Machine-learning estimates, not calculations

With ML-HSE06, we obtain for Br atom at an interstitial site in charge state -1 in LaAlO3 [R-3c] (rhombohedral) a migration energy of 1.21 eV.
With surrogate HSE06, we obtain for As(i) in charge state +1 in bulk 2H-WSe2 a long-range migration barrier of 1.02 eV.
Calculations on vanadium migration by the interstitial mechanism in HfO2 [P21/c] (monoclinic, charge +2) with ML-HSE06 yield a migration barrier of 2.93 eV.
With ML-estimated r2SCAN, we obtain for interstitial Ga atoms, q = +3 in rhombohedral LiTaO3 a rate-limiting migration barrier of 1.93 eV.
With surrogate r2SCAN, we obtain for the 0 state of O-site S with an adjacent O vacancy in Sc2O3 [Ia-3] (bixbyite) a migration barrier of 3.06 eV.
Calculations on interstitial Sb atoms [+1] in BeO (wurtzite) with ML-HSE06 yield a rate-limiting migration barrier of 1.34 eV.
With estimated r2SCAN, we obtain for C migration by the vacancy mechanism in Ru [P63/mmc] (hcp, on Ru's site, paired with a vacancy of Ru) a migration barrier of 1.64 eV.
Calculations on the interstitial As atom in charge state +5 in garnet Y3Al5O12 with ML-r2SCAN yield a migration energy of 1.88 eV.